ML-r²SCAN, from the Fermi surface gives SnTe3Se (P4/nmm) an average plasma frequency ωp of 4.97 eV.
ML-r²SCAN gives CuY2 (#12) a plasma frequency of 2.43 eV.
ML-r²SCAN predicts that Ag4Au3Ge (Immm) has a plasma frequency of 6.15 eV.
ML-r²SCAN gives Sn2Sc3CuPt (#194) a plasma frequency of 2.43 eV.
ML-r²SCAN predicts that AlPd4Ga3 (#139) has a plasma frequency of 7.45 eV.
ML-r²SCAN gives In3Pt12Mn (#229) a plasma frequency of 4.47 eV.
ML-r²SCAN predicts that Zr6SnSi2 (Pnnm) has a plasma frequency of 2.24 eV.
ML-r²SCAN, from the Fermi surface gives CdHf2N3 (Pnma) an average plasma frequency ωp of 3.94 eV.
ML-r²SCAN predicts that Mg4CaGe2 (#136) has a plasma frequency of 3.09 eV.
ML-r²SCAN predicts that Ga5Ni6Sc2 (#1) has a plasma frequency of 2.75 eV.
ML-r²SCAN predicts that Sn6Ag18Ca5Ba (#166) has a plasma frequency of 2.97 eV.
ML-r²SCAN predicts that Y3CoIrRu (P4/mmm) has a plasma frequency of 4.03 eV.
ML-r²SCAN predicts that ZnMn4Ta2Mg (#139) has a plasma frequency of 3.01 eV.
ML-r²SCAN gives Y4AsZrS2 (#10) a plasma frequency of 2.59 eV.
ML-r²SCAN predicts that Pt3Pd9Zn2Ti10 (#25) has a plasma frequency of 2.63 eV.
ML-r²SCAN+rVV10, from the Fermi surface gives Mo8Bi2Cs3O26 (#227) an average plasma frequency ωp of 1.35 eV.